# Properties predicted by machine learning for known or invented materials (not calculations)

At the ML-DFT (r2SCAN) level, Sc2MgH2 in #139 shows a Drude plasma frequency of 3.26 eV.
At the ML-DFT (r2SCAN) level, Y3Ge4Zr4 in #71 shows a Drude plasma frequency of 2.45 eV.